Q: What does ML-DFT-r2SCAN give for trigonal LaEr<sub>2</sub>GaCuSi (P3m1, no. 156)?
A: The ε<sub>2</sub> at 633 nm is 17.2.